Estimates from a network trained on simulations for real and hypothetical materials (not simulated directly):

Within ML-r2SCANh, RbV$_{2}$AsO$_{8}$ (space group P1) is found to have an E$_{f}$ of -2.2 eV/atom.
Within ML-DFT (r2SCAN), Ca$_{3}$ThHf$_{2}$N$_{6}$ (space group C2/m) is found to have an E$_{f}$ of -1.7 eV/atom.
NbZnNiIr (space group P-42m) was studied in ML-DFT (r2SCAN), where its E$_{f}$ equals -0.4 eV/atom.
Within ML-DFT (r2SCAN), YCuAs$_{2}$ (space group I4/mmm) is found to have an E$_{f}$ of -0.9 eV/atom.